# ML estimates for known or invented materials

Calculations on SrMgO2 in R-3m, No. 166 with ML-r²SCAN yield a vibrational free energy (200 K) of 43.5 meV/atom.